Surrogate-model predictions

Q: What does ML-predicted r2SCAN+rVV10 give for C2/m Ta2Te3(20-1) on P4/nmm ZrSiS(001)?
A: The work of separation is 0.35 J/m².

Task: estimate the ML-predicted r2SCAN+rVV10 result for LaNi2(100) [Fd-3m] on a Ca4As2O(001) [I4/mmm] substrate (remark: this method failed a lab check: work of separation).
Answer: work of separation 1.42 J/m²

Q: What does ML-predicted r2SCAN+rVV10 give for Zn(0001) in contact with tetragonal zirconia-structured HfO2(101) (remark: this method failed a lab check: a work of adhesion's change between two substrates)?
A: The work of separation is 0.48 J/m².

Q: What does ML-predicted r2SCAN+rVV10 give for Cr3C2(001) [Pnma] on a Na(110) [Im-3m] substrate?
A: The work of separation is 1.25 J/m².

Q: What does ML-predicted r2SCAN+rVV10 give for Pmmn Cu3Sn(021) on P63/mmc Ho(10-11)?
A: The work of separation is 2.74 J/m².

Task: estimate the ML-predicted r2SCAN+rVV10 result for W(100) [Im-3m] on a Cu2GeTe3(101) [Imm2] substrate.
Answer: work of separation 3.26 J/m²

Q: What does ML-predicted r2SCAN+rVV10 give for NiAs(10-11) [P6_3/mmc] on a Ta2C(10-10) [P-3m1] substrate?
A: The work of separation is 4.43 J/m².

Task: estimate the ML-predicted r2SCAN+rVV10 result for PtGe(101) [Pnma] on an YSi2(10-11) [P6/mmm] substrate.
Answer: work of separation 2.16 J/m²

Task: estimate the ML-predicted r2SCAN+rVV10 result for LaSe(100) [Fm-3m] on a NbN(10-10) [P-6m2] substrate.
Answer: work of separation 2.12 J/m²

Task: estimate the ML-predicted r2SCAN+rVV10 result for NbTe4(110) [P4/mcc] on an AgScSe2(10-10) [P-3m1] substrate (remark: this method failed a lab check: work of separation).
Answer: work of separation 0.27 J/m²

Task: estimate the ML-predicted r2SCAN+rVV10 result for Li(110) in contact with Ni2Si(100) (remark: this method has passed no lab check, and failed one on pairs that react).
Answer: work of separation 2.41 J/m²

Task: estimate the ML-predicted r2SCAN+rVV10 result for BaMg2Sb2(0001) [P-3m1] on a Nd2O2S(0001) [P-3m1] substrate.
Answer: work of separation 0.83 J/m²